Estimates, from a fitted model

# ML-estimated highest phonon frequency [meV]; ML-estimated Debye characteristic temperature [K]; ML-estimated volume modulus [GPa]; ML-estimated melting temperature [K]; ML-estimated volume per atom [Å³ per atom]
WNd$_2$N$_2$: 69.0 300 144 2100 16.79
CrSeBr: 36.4 210 19.3 1100 23.5
Zr1.0104Hf0.0097Si0.8738C0.0971P0.0073O4 [I41/a]: 126 690 235 1900 10.05
LiCuAsO4: 114 450 71 1100 10.94
Li$_{1.06}$Mn$_{0.9702}$Cd$_{0.0098}$As$_{0.96}$: 43.0 320 42.8 1300 18.23
FeEu$_2$H$_6$: 195 360 50.1 1100 11.12
RbKPdN2: 121 220 32.0 880 21.5
Pt$_{0.12}$C$_{5.88}$Cl$_4$O$_2$: 227 200 9.5 530 17.54
Li$_4$ClNO$_4$: 176 400 33.3 810 11.57
CsS$_2$: 67.5 130 12.2 720 34.1
CeSi$_6$ [Pm$\bar{3}$m, no. 221]: 57.0 450 97 1400 18.29
Zn$_2$Mg$_5$K$_2$SiO$_{10}$: 108 500 91 1700 12.88
Sn$_2$TlCsN$_2$: 64.8 170 36.7 850 24.1
Zr6OsSb2 [P-62m]: 29.0 300 124 2200 21.6
Ag$_3$SbTe$_3$: 21.5 110 25.2 730 27.7
K6Mg3AlF15: 72.9 420 49.2 1200 14.56